Surrogate-model predictions for materials that may not exist:

Formula	Theory	Remark	W<sub>sep</sub> [J m-2]
cubic Ca(111) deposited on GaVO<sub>4</sub>(112) [Cmcm], coincidence cell 3	ML-r2SCAN+rVV10	this method failed a lab check	3.2
orthorhombic PtGe(011) deposited on orthorhombic Ca<sub>2</sub>Ga<sub>2</sub>O<sub>5</sub>(010)	ML-r2SCAN+rVV10	this method failed a lab check	1.3